Output of a DFT surrogate for known or invented materials (not simulated directly).

| Compound | Space group | Method | Result |
|---|---|---|---|
| ruthenium niobium sulfide RuNb$_3$S$_6$ | P6$_3$22 | ML-r2SCAN | C13 58 GPa |
| CrNiZn$_2$ intermetallic | I4/mmm | ML-r2SCAN | interband part of Im ε(ω) at a photon energy of 1 eV 22 |